Note: every value here is a machine-learned estimate of the named method's result; none was calculated or measured. Some random noise has been added.

The ML-r2SCAN data give the interfacial segregation energy (energy at the preferred interface site, taking the semiconductor interior as zero) for the Cl interstitial where Sn meets Si(111) (remark: an idealized interface) as about -3.11 eV.
[ML-r2SCAN] The segregation energy (minimum dopant energy over interface sites minus its energy within the semiconductor) for Ge on the Si sublattice located at the Si(110)/Ga (α-gallium) boundary (remark: an idealized interface) is -0.18 eV.
ML-r2SCAN interface segregation energy (lowest-energy interface site minus semiconductor bulk site) for the Ag_i defect at the buried interface of V5Si3-covered SiGe(001) (remark: an idealized interface): about -1.8 eV.
Density functional theory with ML-r2SCAN puts the segregation energy per atom (most stable interface position minus a position inside the semiconductor) for an interface between Lu (hcp) and Si(001) containing an interstitial Ti atom (remark: an idealized interface) at about -2.3 eV.
The bulk-to-interface segregation energy for Cu at an interstitial site at the buried interface of Ga-covered Si(001) (remark: an idealized interface), according to ML-r2SCAN, is -1.1 eV.
The segregation energy (energy change on moving the dopant from inside the semiconductor to its most stable interface site) that ML-r2SCAN assigns to an interface between amorphous HfO2 and Ge(001) containing the Ag_i defect (remark: an idealized interface; a learned potential made the glass) is about -1.3 eV.
ML-r2SCAN predicts the segregation energy (energy change on moving the dopant from inside the semiconductor to its most stable interface site) for a single S interstitial at the interface that Si(001) forms with amorphous Mg0.8Al0.2O1.1 (remark: an idealized interface; a learned potential made the glass) to be -2.1 eV.
